{"compound": "a-Zr₀.₄₄B₀.₃₄Si₀.₂₂OxNy (N/(N+O) = 0.25)", "method": "ML-DFT (r2SCAN)", "remark": "a learned potential made the glass", "zero-frequency dielectric constant": 13}
{"compound": "amorphous Zr43Hf28Ti29 oxide", "method": "ML-DFT (r2SCAN)", "remark": "a learned potential made the glass", "zero-frequency dielectric constant": 24}
{"compound": "a-As₂₁Ge₂₅S₄₈Te₆", "method": "ML-DFT (r2SCAN)", "remark": "a learned potential made the glass", "zero-frequency dielectric constant": 10}
{"compound": "amorphous Zr45Ga35Ba20 oxide", "method": "ML-DFT (r2SCAN)", "remark": "a learned potential made the glass", "zero-frequency dielectric constant": 16}
{"compound": "a-Zr₀.₇₄La₀.₀₉Sc₀.₀₉Si₀.₀₈O₁.₉₁", "method": "ML-DFT (r2SCAN)", "remark": "a learned potential made the glass", "zero-frequency dielectric constant": 22}
{"compound": "a-Ge₀.₉₄Zn₀.₀₆O₁.₉₄", "method": "ML-DFT (r2SCAN)", "remark": "a learned potential made the glass", "zero-frequency dielectric constant": 6.0}
{"compound": "a-Zr₀.₅Si₀.₃₄Mg₀.₁₆OxNy (N/(N+O) = 0.11)", "method": "ML-DFT (r2SCAN)", "remark": "a learned potential made the glass", "zero-frequency dielectric constant": 15}
{"compound": "amorphous Si75La25 oxynitride with 66% N", "method": "ML-DFT (r2SCAN)", "remark": "a learned potential made the glass", "zero-frequency dielectric constant": 13}
{"compound": "a-Mg₆₂N₂₆W₁₂ (mass density 2.341 g cm⁻³)", "method": "ML-DFT (r2SCAN)", "remark": "a learned potential made the glass", "zero-frequency dielectric constant": 14}
{"compound": "amorphous Co47Ni42H11 at 2.222 g/cm³", "method": "ML-DFT (r2SCAN)", "remark": "a learned potential made the glass", "zero-frequency dielectric constant": 14}
{"compound": "amorphous Si84Ga16 oxide", "method": "ML-DFT (r2SCAN)", "remark": "a learned potential made the glass", "zero-frequency dielectric constant": 4.4}
{"compound": "amorphous Si69C25N6 at 2.428 g/cm³", "method": "ML-DFT (r2SCAN)", "remark": "a learned potential made the glass", "zero-frequency dielectric constant": 16}
{"compound": "a-Al₀.₅₅Si₀.₃₈B₀.₀₇O₁.₆₉", "method": "ML-DFT (r2SCAN)", "remark": "a learned potential made the glass", "zero-frequency dielectric constant": 6.0}
{"compound": "a-Si₀.₆₂C₀.₃₈ (mass density 2.788 g cm⁻³)", "method": "ML-DFT (r2SCAN)", "remark": "a learned potential made the glass", "zero-frequency dielectric constant": 16}
{"compound": "amorphous Hf75Zr15Si10 oxide", "method": "ML-DFT (r2SCAN)", "remark": "a learned potential made the glass", "zero-frequency dielectric constant": 18}
{"compound": "amorphous Sc36Hf30Al21La13 oxide", "method": "ML-DFT (r2SCAN)", "remark": "a learned potential made the glass", "zero-frequency dielectric constant": 18}
{"compound": "a-Si₀.₃₈Al₀.₃₃Ca₀.₂₉O₁.₅₄₅", "method": "ML-DFT (r2SCAN)", "remark": "a learned potential made the glass", "zero-frequency dielectric constant": 8}
{"compound": "amorphous Ge73Nb27 oxide", "method": "ML-DFT (r2SCAN)", "remark": "a learned potential made the glass", "zero-frequency dielectric constant": 8}
{"compound": "amorphous La52Si21Sc14Zr13 oxide", "method": "ML-DFT (r2SCAN)", "remark": "a learned potential made the glass", "zero-frequency dielectric constant": 20}
{"compound": "amorphous Ge39Al32Hf29 oxide", "method": "ML-DFT (r2SCAN)", "remark": "a learned potential made the glass", "zero-frequency dielectric constant": 11}
{"compound": "amorphous Ge20Sn8Te26Se46", "method": "ML-DFT (r2SCAN)", "remark": "a learned potential made the glass", "zero-frequency dielectric constant": 16}
{"compound": "a-Zr₀.₃₆Y₀.₃₅La₀.₂₉O₁.₆₈", "method": "ML-DFT (r2SCAN)", "remark": "a learned potential made the glass", "zero-frequency dielectric constant": 23}
{"compound": "a-Zr₀.₄₇Hf₀.₂₆Ti₀.₁₄Lu₀.₁₃O₁.₉₃₅", "method": "ML-DFT (r2SCAN)", "remark": "a learned potential made the glass", "zero-frequency dielectric constant": 22}
{"compound": "a-Al₀.₅₇Ge₀.₄₃O₁.₇₁₅", "method": "ML-DFT (r2SCAN)", "remark": "a learned potential made the glass", "zero-frequency dielectric constant": 9}